# Output of a DFT surrogate for real and hypothetical materials

compound; space group; theory; result
CaAgSn2; No. 63; ML-r2SCAN; absorption of a small sphere in water (400 to 700 nm) 14.7 μm²/μm³
Ba5Ge2P; C2/c; ML-r2SCAN+rVV10; elastic constant (C11) 45 GPa
SrLaNi4Al2; No. 187; ML-r2SCAN; reflectance (dip in reflectance) 49.9 %
Sr3Cs2O5F2; No. 139; ML-r2SCAN; electron density of states mass 1.24 m_e